ML-r²SCAN+rVV10 shifted to the HSE06 gap predicts that Ba₂AlBiSe₅ (barium aluminum bismuth selenide) [P1] has a refractive index at long wavelengths of 2.6.